Values estimated by a neural network (not calculations)

* monoclinic Mg5MoO5 (space group C2/m): ML-r2SCAN+U shifted to the HSE06 gap optical absorption edge at 10 μm⁻¹ (direct transitions only) 2.5 eV